Surrogate-model predictions

According to estimated r2SCAN+rVV10, the V$_{2}$B$_{3}$(010)/Ho(10$\bar{1}$0) interface has an ideal work of separation of 3.69 J/m².

According to estimated r2SCAN+rVV10, the Nb(110)/MgSe$_{2}$(110) interface (remark: this method failed a lab check: work of separation) has an ideal work of separation of 3.42 J/m².

At the estimated r2SCAN+rVV10 level, the ZrS$_{2}$(0001)/Na$_{3}$As(0001) interface shows an ideal work of separation of 0.56 J/m².

At the estimated r2SCAN+rVV10 level, the Ti$_{2}$GaN(0001)/CdAs$_{2}$(100) interface (remark: this method failed a lab check: work of separation) shows an ideal work of separation of 3.25 J/m².

At the estimated r2SCAN+rVV10 level, Fm-3m Rb2TeCl6(110) on P-3m1 ThCu2P2(10-11) shows an ideal work of separation of 0.81 J/m².

According to estimated r2SCAN+rVV10, Ibam SiS2(100) on Cmc21 Si2N2O(100) has an ideal work of separation of 1.07 J/m².

According to estimated r2SCAN+rVV10, the Pt$_{2}$B(10$\bar{1}$0)/MoGe$_{2}$(100) interface has an ideal work of separation of 3.11 J/m².

According to estimated r2SCAN+rVV10, the ZrMo$_{2}$(100)/Cr$_{5}$B$_{3}$(001) interface has an ideal work of separation of 5.35 J/m².

According to estimated r2SCAN+rVV10, the Nb$_{3}$Al$_{2}$C(100)/SrMg$_{2}$N$_{2}$(10$\bar{1}$1) interface (remark: this method failed a lab check: work of separation) has an ideal work of separation of 1.88 J/m².

At the estimated r2SCAN+rVV10 level, the Zr(10$\bar{1}$1)/Y$_{4}$C$_{5}$(010) interface shows an ideal work of separation of 3.55 J/m².

According to estimated r2SCAN+rVV10, the SnS$_{2}$(0001)/CaCrO$_{4}$(100) interface has an ideal work of separation of 0.27 J/m².

According to estimated r2SCAN+rVV10, the Nb$_{5}$Si$_{3}$(100)/SnTe(100) interface (remark: this method failed a lab check: work of separation) has an ideal work of separation of 2.24 J/m².